Machine-learning estimates, not calculations

The 1NN complex of the Li-on-Al substitution with a single F atom replacing O in sapphire (Al2O3) was studied in estimated HSE06 (remark: shallow levels aren't counted), where its +2/+1 level, VBM-referenced equals 0.31 eV.